Estimated by a model fitted to DFT

Calculations on the nearest-neighbour configuration of Ca substituting for Hf and Cu at a site normally held by Hf in monoclinic HfO2 with estimated HSE06 yield a binding energy (positive if they attract) (Ca_Hf(-2) + Cu_Hf(-1) → Ca_Hf–Cu_Hf(-3)) of 0.29 eV.

Calculations on a complex of an In atom occupying a Ga site and substitutional Li on the Ga sublattice in zinc-blende GaAs [F-43m] with ML-HSE06 yield a reaction energy gain for In_Ga(0) + Li_Ga(-2) → In_Ga–Li_Ga(-2) of -0.02 eV.

Calculations on Se_Ti–V_Ti pair in C54 TiSi2 with ML-estimated r2SCAN yield an energy barrier for diffusion (excluding formation) of 4.09 eV.

Calculations on the As_Si-Nb_C pair in 4H-SiC with ML-estimated HSE06 yield a binding energy (positive if they attract) (between neutral defects) of 1.53 eV.

Calculations on the Cu-on-Si substitution with a single Mg atom replacing Si as its nearest neighbour in hafnon, HfSiO4 with ML-HSE06 yield a complex binding energy, Cu_Si(0) + Mg_Si(+1) → Cu_Si–Mg_Si(+1) of 1.01 eV.

Calculations on vacancy-mediated W diffusion in AlAs [F-43m] (zinc-blende, on Al's site, paired with a vacancy of Al, charge 0) with ML-r2SCAN yield a migration barrier of 2.18 eV.

With surrogate HSE06, we obtain for a nearest-neighbor pair of lanthanum replacing a gallium atom and fluorine at a nitrogen site in α-GaN (remark: shallow levels aren't counted) a +2/0 charge-state transition energy above the VBM of 2.5 eV.

Calculations on the C_N-Zn_B pair in h-BN [P63/mmc] with ML-HSE06 yield a charge-neutral pair binding energy of 0.88 eV.

Calculations on C_Te bound to a nearest-neighbour Te vacancy in the 0 charge state in CdTe (zinc-blende) with surrogate r2SCAN yield a migration energy of 1.64 eV.

Calculations on Si on Zn's site next to Y on Zn's site in wurtzite ZnO [P63mc] with ML-estimated HSE06 yield a charge-conserving binding energy for Si_Zn(+2) + Y_Zn(+1) → Si_Zn–Y_Zn(+3) of -0.87 eV.

Calculations on Ge on Cu's site next to Mg on Cu's site in Cu2O [Pn-3m] with ML-HSE06 (remark: shallow levels aren't counted) yield a thermodynamic charge transition level (+2/+1) from the valence band of 0.94 eV.

With surrogate HSE06, we obtain for a single Ta atom replacing Zn directly beside Al on the Zn sublattice in zinc-blende ZnS [F-43m] (remark: shallow levels aren't counted) a ε(+2/+1) referenced to the valence band edge of 2.46 eV.

Calculations on a F_O substitution next to interstitial copper in hexagonal La2O3 with surrogate HSE06 (remark: shallow levels aren't counted) yield a +2/0 level, VBM-referenced of 4.32 eV.

With ML-predicted HSE06, we obtain for one Cu atom in place of a host Ga atom next to a single Zr atom replacing Ga in zinc-blende GaP a binding energy of the neutral pair of 2.12 eV.

With ML-estimated HSE06, we obtain for the As_In-W_In complex in zinc-blende InP [F-43m] a neutral binding energy of 0.4 eV.

Calculations on a complex of an Ag_Hf substitution and an Y atom occupying a Hf site in Hf0.5Zr0.5O2 in hafnia's polar orthorhombic form, with Hf and Zr in alternate (001) planes with ML-estimated HSE06 yield a binding energy (positive if they attract) (Ag_Hf(-3) + Y_Hf(-1) → Ag_Hf–Y_Hf(-4)) of -0.35 eV.

Calculations on the 1NN complex of Be on the Zr sublattice with the F-on-O substitution in monoclinic ZrO2 with ML-HSE06 yield a binding energy when E_F lies at the conduction band's bottom of 0.88 eV.

Calculations on a tantalum atom occupying an indium site beside phosphorus substituting for oxygen in InGaZnO4 [P2/m] (an ordered alloy) with ML-estimated HSE06 yield a binding energy (positive if they attract) (P_O(+1) + Ta_In(+2) → P_O–Ta_In(+3)) of -0.29 eV.

Calculations on Si at a site normally held by Ga adjacent to the Si-on-Ga substitution in β-Ga2O3 with estimated HSE06 yield a complex binding energy, Si_Ga(+1) + Si_Ga(+1) → Si_Ga–Si_Ga(+2) of -0.3 eV.

Calculations on a complex of the Mg_W substitutional defect and Sc occupying one W site at nearest-neighbour separation in bulk 2H-WSe2 with ML-HSE06 yield a binding energy (attraction positive) for Mg_W(0) + Sc_W(-1) → Mg_W–Sc_W(-1) of 0.89 eV.

With ML-HSE06, we obtain for interstitial Cr adjacent to the V_Si defect in diamond cubic Si (remark: shallow levels aren't counted) a transition level above valence band (+1/0) of 0.27 eV.

Calculations on Be at a site normally held by B and substitutional Y on the B site side by side in cubic BAs [F-43m] with ML-predicted HSE06 yield a binding energy, neutral complex from neutral partners of 0.32 eV.

With ML-HSE06, we obtain for the nearest-neighbour pair of substitutional S on the N site and La at a site normally held by Al in wurtzite AlN [P63mc] a neutral complex dissociation energy of 0.23 eV.

Calculations on the C_Si substitutional defect and an extra K atom between lattice sites side by side in β-Si3N4 with ML-estimated HSE06 (remark: shallow levels aren't counted) yield a transition level above valence band (0/-1) of 3.37 eV.